Estimated by a model fitted to DFT

We ran ML-DFT-HSE06 on the molybdenum self-interstitial paired with the hydrogen interstitial in molybdenite (molybdenum disulfide) (space group P63/mmc) and found that its pair binding energy for H(i)[−1] + Mo(i)[+1] -> (H(i)–Mo(i))[0] (positive = bound) is 1.68 eV.

We ran ML-estimated DFT-HSE06 on the oxygen self-interstitial paired with a magnesium-on-silicon substitution in quartz (silica) (space group P3221) and found that its pair binding energy for Mg(Si)[0] + O(i)[0] -> (Mg(Si)–O(i))[0] (positive = bound) is 2.5 eV.